Surrogate-model predictions for known or invented materials (not calculations).

With ML-r²SCAN+rVV10, we obtain for LaCrHfCa₃ [Imm2, No. 44] a formation energy of 0.16 eV per atom.

With ML-DFT-r2SCAN, we obtain for CrPd₆Sb [P4/mmm, No. 123] a formation energy of -0.26 eV per atom.

Calculations on Zr₂Cr₃Si [Cmcm, No. 63] with ML-DFT-r2SCAN yield a formation energy of -0.25 eV per atom.

With ML-DFT-r2SCAN, we obtain for Sc₃Zn₃Al₂ [Cmcm, No. 63] a formation energy of -0.42 eV per atom.

With ML-r²SCAN+rVV10, we obtain for RbYBr₄ [Cm, No. 8] a formation energy of -2.12 eV per atom.

With ML-r²SCAN+rVV10, we obtain for K2SnAs2 [Ibam] a formation energy of -0.54 eV per atom.

Calculations on TlH₂Br₃ [C2/c, No. 15] with ML-DFT-r2SCAN yield a formation energy of -0.51 eV per atom.

With ML-r²SCAN+rVV10, we obtain for IrOsCsTeSeS [Pca2₁, No. 29] a formation energy of -0.48 eV per atom.

Calculations on AgBeF₃ [C2/m, No. 12] with ML-r²SCAN+U yield a formation energy of -2.61 eV per atom.

With ML-r²SCAN+rVV10, we obtain for Zr₂PtSe₃S₃ [Cc, No. 9] a formation energy of -1.24 eV per atom.

Calculations on Mn₂Co₃Ni₃ [Fm3̄m, No. 225] with ML-DFT-r2SCAN yield a formation energy of -0.13 eV per atom.

Calculations on PO(TaO₄) [C2/c, No. 15] with ML-r²SCAN+rVV10 yield a formation energy of -2.79 eV per atom.